Q: What does ML-r2SCAN give for La₃Zn₄Cu₂₃Si (space group I4/mmm, no. 139)?
A: The K0 is 118 GPa.

Task: estimate the ML-r2SCAN+rVV10 result for the rhombohedral CsGeI₃(11-20)/tetragonal Hf₂Ge(211) interface (remark: this method failed a lab check).
Answer: work of interfacial separation 1.25 J/m^2

Task: estimate the ML-r2SCAN result for La₃Ru₂P₂O₄ (space group I4/mmm, no. 139).
Answer: intraband plasma frequency 2.72 eV

Task: estimate the ML-HSE06 result for double perovskite Ba₂CdTeO₆ (100) (from the bulk band edges).
Answer: VBM depth below vacuum 5.18 eV

Task: estimate the ML-r2SCAN+rVV10 result for Mg₃Hg₉Se₈S₄ (space group P-43m, no. 215).
Answer: rigidity modulus 13.5 GPa

Task: estimate the ML-r2SCAN+rVV10 result for CsRbThCl₆ (space group P-31c, no. 163).
Answer: average electron effective mass 35 m₀

Task: estimate the ML-r2SCAN result for BaGd₂Si₃O₁₀ (space group Pbcn, no. 60) (temperature: 300 K).
Answer: isotopically pure κph 2.53 W m-1 K-1

Task: estimate the ML-r2SCAN result for HOs(SeO₄)₂ (space group R-3, no. 148).
Answer: mh 6.7 m₀

Q: What does ML-r2SCAN on a learned potential's paths give for Sn migration by the interstitial mechanism in Co7IrSn16 (space group Fm-3m) (path: the easiest)?
A: The migration energy barrier is 0.77 eV.

Q: What does ML-r2SCAN give for the (40-1) surface of RhPt6Cu (space group C2/m)?
A: The γ_surf is 1.86 J/m^2.

Task: estimate the ML-r2SCAN+rVV10 with HSE06 band edges result for the wurtz-stannite AgCd₂GaS₄(100)/cubic BaSnO₃(100) heterointerface.
Answer: valence band offset ΔEv (positive if lower in BaSnO₃) 1.53 eV

Q: What does ML-r2SCAN+rVV10 give for Y₆Ge₂Te₃S (space group P-31m, no. 162)?
A: The intraband plasma frequency is 3.19 eV.

Q: What does ML-r2SCAN give for Hf₆Co₃Cu₆Pt (space group P-6m2, no. 187)?
A: The intraband plasma frequency is 2.77 eV.

Task: estimate the ML-HSE06 with spin–orbit coupling result for Ge₀.₇₈₁₂₅Si₀.₂₁₈₇₅/Ge₀.₉₀₆₂₅Si₀.₀₉₃₇₅, (001) orientation, at the in-plane lattice constant of Si (remark: this method failed a lab check).
Answer: conduction band offset ΔEc (positive if lower in Si₀.₂₁₈₇₅Ge₀.₇₈₁₂₅) 0.06 eV

Task: estimate the ML-r2SCAN result for Sr₃C₄Te (space group Immm, no. 71).
Answer: εs 11.4

Task: estimate the ML-r2SCAN+rVV10 result for CsVF₄ (space group P2/c, no. 13).
Answer: rigidity modulus 21.5 GPa

Task: estimate the ML-r2SCAN result for BaAl₂GeO₆ (space group P-3, no. 147).
Answer: mh 3.5 m₀

Q: What does ML-r2SCAN give for La3O4Te (space group P4/mmm)?
A: The K0 is 70 GPa.

Q: What does ML-r2SCAN+rVV10 with HSE06 band edges give for cubic YH₂(111) deposited on orthorhombic Ag₂GeS₃(100) (remark: this method failed a lab check)?
A: The electron barrier height is 0.22 eV.

Task: estimate the ML-HSE06 with spin–orbit coupling result for AlAs/Al₀.₈₇₅In₀.₁₂₅P, (001) orientation, at the in-plane lattice constant of GaP (remark: this method failed a lab check).
Answer: valence band offset ΔEv (positive if lower in In₀.₁₂₅Al₀.₈₇₅P) 0.57 eV

Q: What does ML-r2SCAN give for SrVO₃ in contact with AlP(110)?
A: The interfacial energy per unit area (γ_int) is -1.80 J/m^2.

Task: estimate the ML-r2SCAN+U result for the (10-3) surface of CaTi3MnV6O24 (space group P1).
Answer: VBM depth below vacuum 7.81 eV

Q: What does ML-r2SCAN+rVV10 give for Hf₂TiTe₂ (space group I4/mmm, no. 139)?
A: The K0 is 53 GPa.

Q: What does ML-r2SCAN+rVV10 give for P63/mmc InSe(0001) on R-3m CaUO4(01-12) (remark: this method failed a lab check)?
A: The work of interfacial separation is 0.32 J/m^2.